BSe2 (P21/c); ML-DFT-HSE06; ε_inf 4.9
monoclinic Ca2W3O8 (C2/m); ML-DFT-r2SCAN; r2SCAN high-frequency relative permittivity 5.1
triclinic Sc2SnSe4 (P1); ML-DFT-r2SCAN; ε_inf 11
monoclinic BaMgSn2Se6 (C2/m); ML-HSE06, on the structure from r2SCAN+rVV10; ε∞ (HSE06) 6.6
monoclinic NbSbS4 (C2/c); ML-DFT-r2SCAN; ε_inf 12
orthorhombic NaLi2As (Pmmn); ML-DFT-HSE06; ε_inf 6.3
monoclinic SrWNF5 (P2_1); ML-DFT-HSE06; ε_inf 2.5
tetragonal NaSrCuGeSe4 (I-4); ML-DFT-r2SCAN; r2SCAN high-frequency relative permittivity 6.7
triclinic Ni2PO4 (P-1); ML-PBEsol+U; ε_inf 4.2
trigonal GaIrSe3 (P-3m1); ML-DFT-r2SCAN; r2SCAN high-frequency relative permittivity 11
orthorhombic KCa4Al4PO13 (Ama2); ML-DFT-r2SCAN; ε_inf 2.8
monoclinic Ag2PdF8 (C2/m); ML-r2SCAN+rVV10 and HSE06; ε_inf 3.8